# Surrogate-model predictions for materials that may not exist (not first-principles results)

[ML-r2SCAN+rVV10] Al2Be2Se5 (space group P-3m1, trigonal), (01-11) slab, from the bulk band edges: ionization potential = 5.48 eV
[ML-r2SCAN] AgBr6InZn (space group P-31c, trigonal), (10-10) slab, from the bulk band edges: ionization potential = 6.66 eV
[ML-r2SCAN+rVV10] Se18SnSr15Zn2 (space group P1, triclinic), (111) slab, from the bulk band edges: ionization potential = 4.36 eV
[ML-HSE06] AlGaO3 (space group Pnma, orthorhombic), (001) slab, from the bulk band edges: ionization potential = 8.00 eV
[ML-HSE06] C20H12MnN2O4 (space group C2/c, monoclinic), (110) slab, from the bulk band edges: ionization potential = 5.59 eV
[ML-r2SCAN+U] Fe2H2O10P2Pb (space group C2/m, monoclinic), (100) slab, from the bulk band edges: ionization potential = 7.35 eV
[ML-HSE06] sodium niobate (space group Pna2_1, orthorhombic), (001) slab, from the bulk band edges: ionization potential = 7.71 eV
[ML-HSE06] AsLiSeSr2 (space group P6_3/mmc, hexagonal), (10-14) slab, from the bulk band edges: ionization potential = 3.48 eV